ZnAlP2 (space group P-4m2) by ML-r²SCAN => dimensionless Fröhlich coupling strength for electrons 0.36
MgBeSi2As4 (space group I-4) by ML-r²SCAN => dimensionless Fröhlich coupling strength for electrons 0.16
Be2 Cl2 H4 N1 O3 Y1 (space group R3, rhombohedral) by ML-r2SCAN+rVV10 and r2SCAN => dimensionless Fröhlich coupling strength for electrons 3.1
YCu2Pt2F15 (space group C2/m) by ML-r²SCAN => dimensionless Fröhlich coupling strength for electrons 9
BaRa16Sr7S24 (space group P21) by ML-r2SCAN+rVV10 and r2SCAN => dimensionless Fröhlich coupling strength for electrons 2.2
C3 Ga1 N1 Si3 (space group Pm, monoclinic) by ML-r²SCAN => dimensionless Fröhlich coupling strength for electrons 0.5
B1 Mg2 O6 Sb1 (space group R3, rhombohedral) by ML-r²SCAN => dimensionless Fröhlich coupling strength for electrons 1.7
C2 K2 O6 Pd1 (space group C2/m, monoclinic) by ML-r²SCAN => dimensionless Fröhlich coupling strength for electrons 7
Pb3 Se9 Ti1 Zr2 (space group Cm, monoclinic) by ML-r²SCAN => dimensionless Fröhlich coupling strength for electrons 2.1
MgAl6Cd3S13 (space group Amm2) by ML-r2SCAN+rVV10 and r2SCAN => dimensionless Fröhlich coupling strength for electrons 0.9
Mn1 N5 Sn1 Sr2 (space group Cmc2₁, orthorhombic) by ML-r²SCAN => dimensionless Fröhlich coupling strength for electrons 2.0
Eu1 Ge1 K1 O14 Se4 (space group I4mm, tetragonal) by ML-r²SCAN => dimensionless Fröhlich coupling strength for electrons 7
lithium tetrachlorogallate (space group P2₁/c, monoclinic) by ML-r²SCAN => dimensionless Fröhlich coupling strength for electrons 3.4
Sr2SiSb4S10 (space group P42/mbc) by ML-r2SCAN+rVV10 and r2SCAN => dimensionless Fröhlich coupling strength for electrons 1.6
B17 Ba2 C1 Na1 (space group Pna2₁, orthorhombic) by ML-r²SCAN => dimensionless Fröhlich coupling strength for electrons 0.6
K5Rb5La2O8 (space group Pmmn) by ML-r2SCAN+rVV10 and r2SCAN => dimensionless Fröhlich coupling strength for electrons 3.1
Al5 Ca6 N20 Pr5 Sr9 (space group P4bm, tetragonal) by ML-r²SCAN => dimensionless Fröhlich coupling strength for electrons 1.7
Ba4 O6 Pd1 (space group Ccc2, orthorhombic) by ML-r²SCAN => dimensionless Fröhlich coupling strength for electrons 5
ordered In₀.₇₅Al₀.₂₅P (space group P4̄3m, cubic) by ML-r²SCAN => dimensionless Fröhlich coupling strength for electrons 0.18
Ge7 S18 Se1 Sn3 Te1 (space group Pna2₁, orthorhombic) by ML-r2SCAN+rVV10 and r2SCAN => dimensionless Fröhlich coupling strength for electrons 1.2
As3 Ba1 Cs1 (space group C2/m, monoclinic) by ML-r2SCAN+rVV10 and r2SCAN => dimensionless Fröhlich coupling strength for electrons 1.7
ordered Bi₂Te₁.₅S₁.₅ (space group R3m, rhombohedral) by ML-r2SCAN+rVV10 and r2SCAN => dimensionless Fröhlich coupling strength for electrons 0.5
titanium niobium oxide (space group Pa3̄, cubic) by ML-r²SCAN => dimensionless Fröhlich coupling strength for electrons 2.5
LaAsSe4 (space group P-1) by ML-r2SCAN+rVV10 and r2SCAN => dimensionless Fröhlich coupling strength for electrons 1.2
Bi1 Ca1 O5 V1 (space group P1̄, triclinic) by ML-r²SCAN => dimensionless Fröhlich coupling strength for electrons 5
K1 Nd1 O8 W2 (space group P1̄, triclinic) by ML-r²SCAN => dimensionless Fröhlich coupling strength for electrons 7
Dy2 O5 Sn1 (space group Pbam, orthorhombic) by ML-r²SCAN => dimensionless Fröhlich coupling strength for electrons 1.7
CaFe4O7 (space group C2/c) by ML-r²SCAN => dimensionless Fröhlich coupling strength for electrons 6
Ca7 Ge2 N9 Nb1 (space group P2₁/m, monoclinic) by ML-r²SCAN => dimensionless Fröhlich coupling strength for electrons 1.7
ordered Ga₀.₁₂₅Al₀.₈₇₅N (space group Cm, monoclinic) by ML-r²SCAN => dimensionless Fröhlich coupling strength for electrons 0.7
warwickite-type MgGaBO₄ by ML-r²SCAN => dimensionless Fröhlich coupling strength for electrons 1.7
Cs2 N2 S7 Tb6 (space group C2/m, monoclinic) by ML-r2SCAN+rVV10 and r2SCAN => dimensionless Fröhlich coupling strength for electrons 2.2